Estimates for ideal, clean interfaces

TaN(11-20) [P-6m2]/Al<sub>6</sub>Ge<sub>5</sub>(10-11) [R-3c] was studied in estimated r2SCAN+rVV10 (remark: this method failed a lab check: work of separation), where its work of separation equals 3.25 J/m².
Mo<sub>2</sub>C(010) [Pbcn]/RuAl<sub>2</sub>(001) [Fddd] was studied in estimated r2SCAN+rVV10 (remark: this method failed a lab check: work of separation), where its work of separation equals 3.86 J/m².
Within estimated r2SCAN+rVV10, VN(100) [Fm-3m]/AgAlS<sub>2</sub>(101) [I-42d] (remark: this method failed a lab check: work of separation) is found to have a work of separation of 1.13 J/m².
Within estimated r2SCAN+rVV10, KMgF<sub>3</sub>(100) [Pm-3m]/NaLuS<sub>2</sub>(10-14) [R-3m] is found to have a work of separation of 0.84 J/m².